Estimates, from a fitted model

For each compound: ML-estimated volume per atom [Å³]; ML-estimated melting point [kelvin]; ML-estimated bulk modulus B [gigapascals]
CoGeTm = 17.01 1755 120
Be3Co4O12SSi3 = 11.32 1704 130
TbH12C5Se2Br3 (C2/c) = 14.06 499 12
H4RuC2O6 = 10.78 518 19
K4Zr3Se14 = 28.1 1056 25
GdMo2O8Rb = 16.10 1349 51
ClK4O12V3Zn3 = 17.08 1205 41
GaO8Se2Tl = 14.53 866 39
Cl14Mg6Pb = 23.6 871 26
O10SmSr4Tl3 = 15.70 1701 110
BrCsNO4Tc = 21.5 644 15
Ba9H3I5O2 = 33.0 1139 25
BaO11Sn4Ti3 = 14.78 1249 58
HgMnNa3O7Sb = 12.22 1183 90
SrBi6C5BrO14 = 15.35 1103 55
Pb5Sr3 = 33.3 1084 32
Br4CeO12 (P4_2/n, #86) = 15.49 554 28
CdRbSe3Y = 29.6 1361 28
rubidium scandium double tungstate (RbScW2O8) = 18.01 1558 34
Cs0.4Rb0.6Br = 41.1 895 14
C7Li5NO5Sr = 11.16 980 43
CuHg6O14Pb4S2 = 17.32 945 44
CdCsSbSe3 = 32.5 904 18
DyInHg (P-62m) = 24.1 1318 74